# A fitted model's guesses for materials that may not exist (not calculations)

Compound; Space group; System; Method; Remark; Result
TlFeInF₆; Imma; -; ML-r²SCAN; -; me* 0.73 m₀
melt-quenched amorphous Sn₁₆Te₆₃Se₂₁; -; -; ML-r2SCAN+rVV10; a learned potential made the glass; mass density 5.65 g/cc
K2Zn3Se4; Ibam; (011) surface; ML-r²SCAN; -; surface energy σ 0.34 J/m2
RbLiInF₅; C2/c; (101̄) face, from the bulk band edges; ML-HSE; -; E_vac − E_VBM 9.79 eV